Estimates from a network trained on simulations for materials that may not exist

| Formula | Symmetry | Functional | Result |
|---|---|---|---|
| Eu1 F4 Sr1 | I4$_1$/amd, no. 141 | ML-r2SCAN, quasi-harmonic to first order | r²SCAN orientation-averaged coefficient of linear thermal expansion at room temperature 18.8 ppm/K |
| Nb2VFe | P4/mmm | ML-r2SCAN, quasi-harmonic to first order | r²SCAN orientation-averaged coefficient of linear thermal expansion at room temperature 7.2 ppm/K |
| O5 Pb3 Si1 | P2$_1$, no. 4 | ML-r2SCAN, quasi-harmonic to first order | r²SCAN orientation-averaged coefficient of linear thermal expansion at room temperature 10.8 ppm/K |
| Co3 Ti2 | Cmcm, no. 63 | ML-r²SCAN | orientation-averaged linear expansion coefficient α(300 K) 9.5 ppm/K |
| In1 La1 Ni1 O6 Ru1 | Pc, no. 7 | ML-r2SCAN, quasi-harmonic to first order | r²SCAN orientation-averaged coefficient of linear thermal expansion at room temperature 7.7 ppm/K |
| In6 Mn3 Rh10 Sb14 | C2/m, no. 12 | ML-r2SCAN, quasi-harmonic to first order | r²SCAN orientation-averaged coefficient of linear thermal expansion at room temperature 10.9 ppm/K |
| Ta1 Ti4 | I4/m, no. 87 | ML-r2SCAN, quasi-harmonic to first order | r²SCAN orientation-averaged coefficient of linear thermal expansion at room temperature 7.7 ppm/K |
| Al1 C1 Mn2 | P6$_3$/mmc, no. 194 | ML-r²SCAN | orientation-averaged linear expansion coefficient α(300 K) 9.6 ppm/K |
| Be6 O8 Si1 | I$\bar{4}$2m, no. 121 | ML-r2SCAN, quasi-harmonic to first order | r²SCAN orientation-averaged coefficient of linear thermal expansion at room temperature 4.6 ppm/K |
| O3 Si4 Zn1 | I$\bar{4}$2m, no. 121 | ML-r²SCAN | orientation-averaged linear expansion coefficient α(300 K) 5.0 ppm/K |
| Ag1 Te2 | Immm, no. 71 | ML-r2SCAN, quasi-harmonic to first order | r²SCAN orientation-averaged coefficient of linear thermal expansion at room temperature 21.1 ppm/K |
| Ir1 O6 Sr2 Ta1 | C2/m, no. 12 | ML-r2SCAN, quasi-harmonic to first order | r²SCAN orientation-averaged coefficient of linear thermal expansion at room temperature 6.2 ppm/K |
| Sc4Ir7Pt6 | Im-3m | ML-r2SCAN, quasi-harmonic to first order | r²SCAN orientation-averaged coefficient of linear thermal expansion at room temperature 8.5 ppm/K |
| K8 Mo7 O24 Ta1 | P4/mmm, no. 123 | ML-r²SCAN | orientation-averaged linear expansion coefficient α(300 K) 8.1 ppm/K |
| KSrBiWO6 | P42/nnm | ML-r²SCAN | orientation-averaged linear expansion coefficient α(300 K) 12.4 ppm/K |
| Pd2TiO6 | Cmmm | ML-r2SCAN, quasi-harmonic to first order | r²SCAN orientation-averaged coefficient of linear thermal expansion at room temperature 5.4 ppm/K |